Estimated by a model fitted to DFT

ML-predicted r2SCAN+rVV10 gives orthorhombic Zr3AlN(001)/orthorhombic scandium monosilicide (001) a work of separation per unit area of 2.37 J m⁻².
ML-predicted r2SCAN+rVV10 gives R-3c TeO3(01-12) on P41212 SiO2(001) a work of separation per unit area of 3.32 J m⁻².
ML-predicted r2SCAN+rVV10 predicts that hexagonal SrPd5(10-10)/trigonal dititanium oxide (01-11) has a work of separation per unit area of 4.09 J m⁻².
ML-predicted r2SCAN+rVV10 predicts that the ruthenium(0001)–titanium disilicide (010) (C49 type) interface (remark: this method has passed no lab check, and failed one on pairs that react) has an interface separation energy of 4.76 J m⁻².
ML-predicted r2SCAN+rVV10 predicts that orthorhombic osmium diphosphide (101)/cubic calcium selenide (100) has a work of separation per unit area of 0.78 J m⁻².
ML-predicted r2SCAN+rVV10 predicts that P63/mmc Hf2S(0001) on R-3m TlErS2(0001) (remark: this method failed a lab check: work of separation) has a work of separation per unit area of 1.45 J m⁻².
ML-predicted r2SCAN+rVV10 predicts that cubic Co2MnSi(111)/cubic germanium(111) (remark: this method failed a lab check: work of separation) has a work of separation per unit area of 3.56 J m⁻².
ML-predicted r2SCAN+rVV10 predicts that hexagonal tantalum diboride (10-11)/cubic FeNi3(111) has a work of separation per unit area of 4.41 J m⁻².
ML-predicted r2SCAN+rVV10 predicts that Pm-3m ScAl3(100) on Pnma SrHfO3(101) (remark: this method failed a lab check: work of separation) has a work of separation per unit area of 1.8 J m⁻².
ML-predicted r2SCAN+rVV10 gives tetragonal magnesium fluoride (100)/monoclinic zirconium triselenide (001) a work of separation per unit area of 0.21 J m⁻².
ML-predicted r2SCAN+rVV10 predicts that cubic iridium(100)/cubic NiMnSb(110) has a work of separation per unit area of 4.29 J m⁻².
ML-predicted r2SCAN+rVV10 gives P-62m TaN(11-20) on Fm-3m NaF(100) (remark: this method failed a lab check: work of separation) a work of separation per unit area of 0.27 J m⁻².